Estimates from a network trained on simulations for real and hypothetical materials (not calculations):

[ML-r2SCAN] Nb2Se3 on Ge(001): interface energy per unit area = 0.90 J m-2
[ML-r2SCAN] TiB2 on CdTe(001): interface energy per unit area = 2.22 J m-2
[ML-r2SCAN] CaSi2 on InGaP2(001): interface energy per unit area = -0.52 J m-2
[ML-r2SCAN] film of ScNi on 6H-SiC(0001): interface energy per unit area = 1.13 J m-2
[ML-r2SCAN] film of ZrTe3 on Si(001), with Zr segregation: interface energy per unit area = 0.45 J m-2
[ML-r2SCAN] VGe2 on β-Ga2O3(-201): interface energy per unit area = 1.02 J m-2
[ML-r2SCAN] film of CaAu5 on ZnTe(001): interface energy per unit area = -0.09 J m-2
[ML-r2SCAN] CoSi on InGaP2(001): interface energy per unit area = 1.65 J m-2
[ML-r2SCAN] FeGe on Si(110): interface energy per unit area = 1.30 J m-2
[ML-r2SCAN] film of RhGa on F-terminated diamond(001): interface energy per unit area = -2.98 J m-2
[ML-r2SCAN] Hf2Ni on Si(001), with segregated Te: interface energy per unit area = 0.09 J m-2
[ML-r2SCAN] ScIr on CdZnTe2(110): interface energy per unit area = 0.51 J m-2
[ML-r2SCAN] Sn4As3 on c-BN(110): interface energy per unit area = 3.47 J m-2
[ML-r2SCAN] film of PtGe on ZnS(110): interface energy per unit area = 1.19 J m-2
[ML-r2SCAN] film of V2C on Cd2SeTe(110): interface energy per unit area = 1.48 J m-2
[ML-r2SCAN] film of Mo3Si on AlGaSb2(001): interface energy per unit area = 1.48 J m-2